{"compound": "Bi2CrReO6", "space_group": "Fm-3m", "method": "ML-r2SCAN+U", "imaginary part of the interband dielectric function at 1.25 eV": 1.99}
{"compound": "Sr2CuMo8", "space_group": "P4/mmm", "method": "ML-DFT-r2SCAN", "mean sound speed [km/s]": 2.71}
{"compound": "a-Zr0.65Si0.1P0.13C0.12", "method": "ML-DFT-r2SCAN", "remark": "a learned potential made the glass", "mean coordination": 11.1}
{"compound": "orthorhombic Bi8Pb8Se15S5", "space_group": "Pnma, No. 62", "method": "ML-r2SCAN+rVV10", "energy of the next conduction band above the lowest one [eV]": 0.00}
{"compound": "Ca3Ir4In7", "space_group": "C2/m", "method": "ML-DFT-r2SCAN", "ρ0λ along the best axis [×10⁻¹⁶ Ω m²]": 12.9}
{"compound": "ScFeSb2", "space_group": "P4/nmm", "method": "ML-DFT-r2SCAN", "DOS(EF) [per eV per atom]": 0.418}
{"compound": "monoclinic Na3Ba2NpO6", "space_group": "C2/m, No. 12", "method": "ML-DFT-r2SCAN", "valence-band separation Ev1 − Ev2 within the VBM spin channel [eV]": 0.498}
{"compound": "tetragonal Na4Pd3", "space_group": "I4/mmm, No. 139", "method": "ML-DFT-r2SCAN", "total magnetic moment per atom [μ_B/atom]": 0.000}
{"compound": "Cs2Ag2HfTe4", "space_group": "C222", "method": "ML-r2SCAN+rVV10", "atomization energy per atom [eV per atom]": 3.67}
{"compound": "kappa-Hf9Mo4P", "method": "ML-DFT-r2SCAN", "S-wave velocity VS [km/s]": 2.33}
{"compound": "Mn2CoCuO", "space_group": "P4/mmm", "method": "ML-DFT-r2SCAN", "current spin polarization [%]": 30}
{"compound": "hexagonal LiTa3Si6N12", "space_group": "P6_3/mcm, No. 193", "system": "neutral vacant N site", "method": "ML-DFT-r2SCAN", "M_tot(with vacancy) − M_tot(pristine) [μB]": 0.017}